To the reader: each result here is what a machine-learned model estimates the named functional would give, not a calculation or measurement. Some random noise has been added.

If you need the energy of segregation (dopant at the optimal interface site minus dopant in the semiconductor) for an interstitial Na atom sitting between the Nb3Rh film and the Si(110) surface (remark: an idealized interface), ML-r2SCAN gives -1.0 eV.
We report the ML-r2SCAN segregation energy (minimum dopant energy over interface sites minus its energy within the semiconductor) for a single Co interstitial at the boundary between Si(111) and a film of Sc5Si3 (Mn5Si3 type) (remark: an idealized interface) as about -2.3 eV.
ML-r2SCAN | In substituting for Si at the SiGe(001) face beneath a layer of VSi2 (remark: an idealized interface) | dopant segregation energy (best interface site relative to the semiconductor interior, negative if the interface is preferred) | -1.0 eV
In this work, the interface segregation energy (referenced to the dopant inside the semiconductor, negative if the best interface site attracts it) for TiAl (L10) on Si(001) with Bi substituting for Si at the interface (remark: an idealized interface) at the ML-r2SCAN level is -1.26 eV.
The ML-r2SCAN data give the minimum segregation energy (interface minus semiconductor interior, at the most favourable site) for Al on the Si sublattice located at the Si(111)/TaN boundary (remark: an idealized interface) as -2.13 eV.
Applied to substitutional Si in the interfacial region of LaSi/Ge(001) (remark: an idealized interface), ML-r2SCAN gives the best-site segregation energy as about 0.1 eV.
Our ML-r2SCAN estimate of the interface segregation energy (lowest-energy interface site minus semiconductor bulk site) for a single Zn atom replacing Si where amorphous Al0.6Si0.4O1.7 meets Si(001) (remark: an idealized interface; a learned potential made the glass) is 0.5 eV.
As for interstitial Ru placed at the PdGa5 (relaxed from COD 1522867)-on-Si(110) interface (remark: an idealized interface), the interfacial dopant segregation energy with ML-r2SCAN comes out at about -2.18 eV.
At the ML-r2SCAN level, the interfacial dopant segregation energy for one Ta atom in an interstitial position at the amorphous Tm0.7Al0.3O0.91N0.39/SiGe3(001) interface (remark: an idealized interface; a learned potential made the glass) is -6.5 eV.
[ML-r2SCAN] The segregation energy per dopant atom for interstitial Zn at the buried interface of NbSi2 (CrSi2 type)-covered SiGe(001) (remark: an idealized interface) is -2.1 eV.
System: substitutional In at the junction of HfSi and SiGe(001) (remark: an idealized interface); functional: ML-r2SCAN; segregation energy per atom (most stable interface position minus a position inside the semiconductor): about -0.5 eV.
